Values estimated by a neural network for real and hypothetical materials.

crystal & symmetry & method & refractive index n \\
\hline
GeNb2O7 & No. 52 & ML-r²SCAN, of the electrons alone, at long wavelengths & 2.18 \\
SnSrF6 & No. 166 & ML-HSE06 hybrid DFT & 1.473 \\
SrHf4P6O24 & No. 148 & ML-r2SCAN meta-GGA & 1.67 \\
CuGeSe3 & No. 12 & ML-r²SCAN and r²SCAN+rVV10 & 3.34 \\
Rb3InFe2F12 & P1 & ML-r²SCAN+U and HSE06 & 1.466 \\
NH4Sc(CO3)(OH)2 & No. 62 & ML-HSE06 hybrid DFT & 1.597 \\
MnK2P2O7 & No. 143 & ML-HSE06 hybrid DFT & 1.551 \\
CdMgSr8O10 & No. 166 & ML-r²SCAN0, of the electrons alone, at long wavelengths & 1.82 \\